Machine-learning estimates for known or invented materials (not simulated directly):

ML-r2SCAN+rVV10 predicts that a (0 0 1)-oriented monoclinic Ga2Se5 surface [C2/c, no. 15] has an E_vac − E_VBM of 5.62 eV.
ML-r2SCAN meta-GGA predicts that melt-quenched amorphous (SiO2)0.765(Al2O3)0.167(Ta2O5)0.068 (remark: a learned potential made the glass) has a static relative permittivity of 5.31.
ML-r2SCAN meta-GGA gives crystalline Ti3Mo on amorphous ZrO2 (remark: a learned potential made the glass) an unrelaxed work of separation of 4.48 J/m².
ML-r2SCAN meta-GGA gives ErCa7Mg5 [Imm2] an incompressibility of 24.8 GPa.
ML-r2SCAN meta-GGA gives monoclinic K3Cu3As2 [C2/m, no. 12] (at 300 K) a k_L (no isotope scattering) of 0.93 W/(m·K).
ML-r2SCAN meta-GGA gives the (010) surface of GaAl3N4 [Cm] (from the bulk band edges) an E_vac − E_VBM of 6.09 eV.
ML-r2SCAN+U predicts that monoclinic Li2Ni3(PO4)2(OH)2 [C2/m, no. 12] has an incompressibility of 102 GPa.
ML-HSE06 hybrid DFT gives rhombohedral Cs2RbVF6 [R-3m, no. 166] a predicted band gap of 3.66 eV.
ML-r2SCAN+rVV10 predicts that orthorhombic CuGaTeSe [I212121, no. 24] has a rigidity modulus of 29.5 GPa.
ML-r2SCAN+rVV10 with HSE06 band edges gives the Ag(001)/Bi2O3(−101) (bismite type) interface an E_c − E_F at the interface of 1.43 eV.
ML-r2SCAN meta-GGA predicts that tetragonal YPd2Sn2 [I4/mmm, no. 139] has a room-temperature resistivity of 24.5 μΩ-cm.
an ML model of a learned potential predicts that melt-quenched amorphous Si4C38Se58 (at.%) has a mass density of 3.47 g/cm3.
ML-r2SCAN+U gives tetragonal scandium dioxide (ScO2) [I4/m, no. 87] (remark: without LO-TO splitting) a highest optical phonon frequency at Γ of 910 cm⁻¹.
ML-HSE06 hybrid DFT gives H_i in orthorhombic Na3AgO2 [Ibam, no. 72] (remark: further charges may be stable) a transition level ε(−/0) measured from the VBM of 1.93 eV.
ML-r2SCAN with HSE06 band edges predicts that ScZn12 deposited on ZnO(0001) (remark: this method failed a lab check) has an E_c − E_F at the interface of -0.70 eV.
ML-HSE06 hybrid DFT predicts that monoclinic Y7HfV7O29(TiO3) [Cm, no. 8] has a ΔH_f of -3.14 eV per atom.